Surrogate-model predictions

ML-estimated HSE06 run on monoclinic HfO2 in P21/c, K_Hf-Cr_i complex finished: binding energy of the -3 complex = 0.53 eV
ML-HSE06 run on rutile TiO2, N on O's site next to Sc on Ti's site finished: reaction energy gain for N_O(-1) + Sc_Ti(-1) → N_O–Sc_Ti(-2) = -0.26 eV